Machine-learning estimates, not calculations

Q: What does ML-predicted r2SCAN+rVV10 give for P-4m2 Ga2AsP(100) [zincblende (110)] covered by F-43m ZnS(100)?
A: The work of separation (WoS) is 0.66 J/m2.

Task: estimate the ML-predicted r2SCAN+rVV10 result for Pnma Ni2Ge(100) on C2/c GdNbO4(010) (remark: this method failed a lab check: work of separation).
Answer: work of separation (WoS) 1.01 J/m2

Q: What does ML-predicted r2SCAN+rVV10 give for Mo(110) bonded to fluorite-type BaF2(110) (remark: this method failed a lab check: a work of adhesion's change between two substrates)?
A: The interfacial cleavage energy is 0.53 J/m2.

Q: What does ML-predicted r2SCAN+rVV10 give for CoAl(110) on TiSi-ended Ti5Si3(10−11) (Mn5Si3 structure) (remark: this method has passed no lab check, and failed one on pairs that react)?
A: The interfacial cleavage energy is 3.44 J/m2.

Q: What does ML-predicted r2SCAN+rVV10 give for Pnnm FeSe2(101) covered by Pca2_1 PtGeSe(010)?
A: The work of separation (WoS) is 1.13 J/m2.

Q: What does ML-predicted r2SCAN+rVV10 give for Cmcm ZrGe2(001) on P-4m2 InGaSb2(100) [zincblende (110)] (remark: this method failed a lab check: work of separation)?
A: The work of separation (WoS) is 0.93 J/m2.

Q: What does ML-predicted r2SCAN+rVV10 give for Fm-3m NaCl(100) covered by Fm-3m SrS(100)?
A: The work of separation (WoS) is 0.31 J/m2.

Q: What does ML-predicted r2SCAN+rVV10 give for I4_1/amd WB(001) covered by Pnma Ni3B(010)?
A: The work of separation (WoS) is 5.5 J/m2.

Task: estimate the ML-predicted r2SCAN+rVV10 result for Pb(001) bonded to matlockite-type LaOBr(001) (remark: this method failed a lab check: a work of adhesion's change between two substrates).
Answer: interfacial cleavage energy 0.28 J/m2

Task: estimate the ML-predicted r2SCAN+rVV10 result for Pnma ZrGe(001) covered by P4_2/mnm MoO2(100).
Answer: work of separation (WoS) 1.4 J/m2

Task: estimate the ML-predicted r2SCAN+rVV10 result for R-3m Cs2O(10-14) covered by Fd-3m PrPt2(110) (remark: this method failed a lab check: work of separation).
Answer: work of separation (WoS) 1.44 J/m2

Q: What does ML-predicted r2SCAN+rVV10 give for Pna2_1 MgSiN2(010) covered by C2/m TaSb2(001) (remark: this method failed a lab check: work of separation)?
A: The work of separation (WoS) is 2.24 J/m2.

Q: What does ML-predicted r2SCAN+rVV10 give for Fd-3m Ti2C(100) on Pa-3 ZnSe2(100) (remark: this method failed a lab check: work of separation)?
A: The work of separation (WoS) is 2.94 J/m2.

Task: estimate the ML-predicted r2SCAN+rVV10 result for Fddd RuAl2(001) covered by Pm-3m MgAg(100) (remark: this method failed a lab check: work of separation).
Answer: work of separation (WoS) 2.25 J/m2

Task: estimate the ML-predicted r2SCAN+rVV10 result for Cmcm ZrSi2(010) on R-3m Sb2Te2Se(0001) (remark: this method failed a lab check: work of separation).
Answer: work of separation (WoS) 1.6 J/m2

Q: What does ML-predicted r2SCAN+rVV10 give for Fe(110) on AlPO4(10−12) (berlinite structure) (remark: this method failed a lab check: a work of adhesion's change between two substrates)?
A: The interfacial cleavage energy is 1.43 J/m2.